FeScBi2O6 (iron scandium bismuth oxide) (R3) | ML-r2SCAN+U and HSE06 | hydrostatic d coefficient magnitude: 28.54 pC/N
Ag2In2PdS6 (silver indium palladium sulfide) (Cc) | ML-DFT (r2SCAN) | hydrostatic d coefficient magnitude: 4.04 pC/N
GaSScSe3Zn (P1) | ML-r2SCAN+rVV10 and r2SCAN | hydrostatic d coefficient magnitude: 1.89 pC/N
Cs2ZnV2O6Cl2 (Cm) | ML-DFT (r2SCAN) | hydrostatic d coefficient magnitude: 16.27 pC/N
Mg3O6Te (R3) | ML-r2SCAN+U and HSE06 | hydrostatic d coefficient magnitude: 0.67 pC/N
K2CdNi2O6Tc2 (Cm) | ML-DFT (r2SCAN) | hydrostatic d coefficient magnitude: 1.53 pC/N
Ag3VS4 (silver vanadium sulfide) (P-43m) | ML-r2SCAN+rVV10 and r2SCAN | hydrostatic d coefficient magnitude: 0.00 pC/N
In2MnSTe3 (P1) | ML-r2SCAN+rVV10 and PBEsol+U | hydrostatic d coefficient magnitude: 1.66 pC/N
In3GaGe4As4Se4 (Pmn21) | ML-r2SCAN+rVV10 and r2SCAN | hydrostatic d coefficient magnitude: 1.19 pC/N
GeNOPd (Pmc2_1) | ML-DFT (r2SCAN) | hydrostatic d coefficient magnitude: 7.25 pC/N
AgAs3Mg4O12 (I-42d) | ML-DFT (r2SCAN) | hydrostatic d coefficient magnitude: 0.04 pC/N
FeCoIn2O6 (iron cobalt indium oxide) (R3) | ML-r2SCAN+U and HSE06 | hydrostatic d coefficient magnitude: 6.62 pC/N